These calculated values have been blurred a little, so none is exact.

The value we adopt for the approximate DFT-r2SCAN highest TS energy among impurity hops of diffusion of the Ti(Zr)-V(Zr) complex in ZrN (zirconium(III) nitride) (No. 225, rock-salt) (remark: The lowest form has the vacancy as far from the guest as the definition allows, so they may repel, and be kept together only by the definition) is about 3.6 eV.
The approximate DFT-r2SCAN number for the highest TS energy among impurity hops of diffusion of the Pd(Mo)-V(Mo) complex in Mo (molybdenum) is about 0.83 eV.
Turning to diffusion of the Sc(Al)-V(Al) complex in Al2O3 (aluminum(III) oxide) (No. 167, corundum, 3- charge state), the approximate DFT-r2SCAN highest TS energy among impurity hops amounts to 1.9 eV.
At the approximate DFT-r2SCAN level, the highest TS energy among impurity hops for diffusion of the Sn(Mg)-V(Mg) complex in MgO (magnesium monoxide) (neutral charge state) is 2.5 eV.
With exchange and correlation described by approximate DFT-r2SCAN, the highest TS energy among impurity hops for S migration by the vacancy mechanism in AlAs (F-43m, zinc-blende, on As's site, paired with a vacancy of As, charge -2) is about 2.5 eV.
Note on diffusion of the S(Si)-V(Si) complex in SiC (carborundum) (No. 216, 3C, neutral charge state, unpaired electrons: 2): highest TS energy among impurity hops with approximate DFT-HSE06 is about 0.96 eV.
